CuGaS₂(101) covered by Te(10-10), fit 2
functional: ML-r2SCAN+rVV10
remark: this method failed a lab check
work of separation: 0.4 J m⁻²

ferroelectric orthorhombic ZrO₂(210) covered by BaAg₅(11-21)
functional: ML-r2SCAN+rVV10
remark: this method failed a lab check
work of separation: 1.1 J m⁻²

Gd₂O₃(110) covered by Ti(0001)
functional: ML-r2SCAN+rVV10
remark: this method failed a lab check
work of separation: 2.1 J m⁻²

BaSrTi₂O₆(110) [perovskite (100)] covered by PbS(110)
functional: ML-r2SCAN+rVV10
remark: this method failed a lab check
work of separation: 0.8 J m⁻²

CuGaS₂(110) covered by ThNi₂(10-10)
functional: ML-r2SCAN+rVV10
remark: this method failed a lab check
work of separation: 2.6 J m⁻²

CaZn₂As₂(0001) covered by BaMgF₄(010)
functional: ML-r2SCAN+rVV10
remark: this method failed a lab check
work of separation: 0.5 J m⁻²

P63mc BeO(10-10) on I4/mcm KInTe2(211)
functional: ML-r2SCAN+rVV10
remark: this method failed a lab check
work of separation: 0.5 J m⁻²

Pd(100) covered by fcc Co(100)
functional: ML-r2SCAN+rVV10
remark: this method failed a lab check
work of separation: 4.4 J m⁻²

WTe₂(001) covered by YMg(111)
functional: ML-r2SCAN+rVV10
remark: this method failed a lab check
work of separation: 1.5 J m⁻²

Fm-3m Pt(100) on Fm-3m CaO(100)
functional: ML-r2SCAN+rVV10
remark: this method failed a lab check
work of separation: 1.3 J m⁻²

SrSnF₆(11-20) (R-3) covered by Mo₂C(101)
functional: ML-r2SCAN+rVV10
remark: this method failed a lab check
work of separation: 1.6 J m⁻²

DyCl₃(001) covered by TiPtGe(110)
functional: ML-r2SCAN+rVV10
remark: this method failed a lab check
work of separation: 0.6 J m⁻²

Fm-3m LiF(100) on Pnma Ir2Si(001)
functional: ML-r2SCAN+rVV10
remark: this method failed a lab check
work of separation: 0.5 J m⁻²

Be₂C(111) covered by TbMg(111)
functional: ML-r2SCAN+rVV10
remark: this method failed a lab check
work of separation: 1.5 J m⁻²

CdCl₂(0001) covered by AlN(10-10)
functional: ML-r2SCAN+rVV10
remark: this method failed a lab check
work of separation: 0.3 J m⁻²

CdCN₂(01-12) covered by Sr₃V₂O₈(01-12)
functional: ML-r2SCAN+rVV10
remark: this method failed a lab check
work of separation: 0.9 J m⁻²